Surrogate-model predictions

1. film of Be(0001) on Sn-terminated Zr₂SnC(0001): surrogate r2SCAN+rVV10 (remark: this method has passed no lab check, and failed one on pairs that react) work of separation 1.8 J m⁻²